Estimated by a model fitted to DFT

Crystal; Theory; Remark; Work of separation [J/m²]
I41/amd TiO2(101)/Pm-3m Na3OCl(110) stack; ML-r2SCAN+rVV10; -; 0.97
Pb(001) on top of TeO2(101); ML-r2SCAN+rVV10; this method failed a lab check: a work of adhesion's change between two substrates; 0.37
Pnnm OsAs2(101)/Pnma TcP3(100) stack; ML-r2SCAN+rVV10; -; 2.3
P21/m HfTe3(001)/Pnma CaH2(011) stack; ML-r2SCAN+rVV10; this method failed a lab check: work of separation; 0.47
Cmcm ScGe2(010)/Cmcm Gd3NbO7(010) stack; ML-r2SCAN+rVV10; this method failed a lab check: work of separation; 1.15
P-62m TaN(11-20) on P4/mmm FePd(001); ML-r2SCAN+rVV10; -; 4.24
P63/mmc Lu(10-11) on I41/a CaWO4(101); ML-r2SCAN+rVV10; this method failed a lab check: work of separation; 1.47
I-42m Ag2ZnSnS4(001) on Aem2 Bi2TeO5(100); ML-r2SCAN+rVV10; -; 0.42
P4/mmm FePd(001) on Cmcm TiSi2(010); ML-r2SCAN+rVV10; -; 4.7
P63mc GaN(0001)B/4H SiC(0001)B stack; ML-r2SCAN+rVV10; -; 3.98
I4/mmm Y2BiO2(001)/Pnma Ir2Si(010) stack; ML-r2SCAN+rVV10; -; 3.24
P6/mmm BaAg5(11-21)/Pm-3m NdZn(100) stack; ML-r2SCAN+rVV10; -; 1.98
CuZn(110) on TaC(110) (rock salt structure); ML-r2SCAN+rVV10; this method has passed no lab check, and failed one on pairs that react; 3.44
Pm-3m HoRh(110) on I4/mmm TiAl3(101); ML-r2SCAN+rVV10; -; 3.07
Be(0001) on top of Al2SiO5(101); ML-r2SCAN+rVV10; this method failed a lab check: a work of adhesion's change between two substrates; 1.04
Pm-3n Nb3Te(100)/I4/mmm Mn2Au(001) stack; ML-r2SCAN+rVV10; -; 3.45